Predictions of a model fitted to DFT for materials that may not exist (not simulated directly).

ML-r²SCAN run on Gd2Os [Pnma, orthorhombic] finished: resistivity ρ at 300 K = 79 micro-ohm cm
ML-PBEsol + spin-orbit coupling run on Ta6NiSn2 [P-62m, hexagonal] finished: resistivity ρ at 300 K = 84 micro-ohm cm
ML-r²SCAN run on TiAuAl4 [P4/mmm] finished: resistivity ρ at 300 K = 18.5 micro-ohm cm
ML-r²SCAN run on TiRh4Zn2Ge [P4/mmm] finished: resistivity ρ at 300 K = 11.8 micro-ohm cm
ML-r²SCAN run on Ba3As14Rh8 [C2/m] finished: resistivity ρ at 300 K = 108 micro-ohm cm
ML-PBEsol + spin-orbit coupling run on YbPtGa [Cmmm, orthorhombic] finished: resistivity ρ at 300 K = 30.6 micro-ohm cm
ML-r²SCAN run on YTi2Fe9 [R-3m] finished: resistivity ρ at 300 K = 29.9 micro-ohm cm
ML-r²SCAN run on Ba6Sr7 [R-3m, rhombohedral] finished: resistivity ρ at 300 K = 85 micro-ohm cm